Estimates for ideal, clean interfaces

According to ML-estimated r²SCAN+rVV10, xenon(111) with a RbSmS2(10-11) overlayer has a work of separation of 0.1 J/m². According to ML-estimated r²SCAN+rVV10, Ta2Ni(110) with a ditantalum silicide (112) overlayer has a work of separation of 6.2 J/m². At the ML-estimated r²SCAN+rVV10 level, barium zinc oxysulfide (010) with a cesium(100) overlayer (remark: this method failed a lab check: work of separation) shows a work of separation of 0.3 J/m². According to ML-estimated r²SCAN+rVV10, thorium oxytelluride (001) with a Sr3As4(110) overlayer has a work of separation of 0.5 J/m².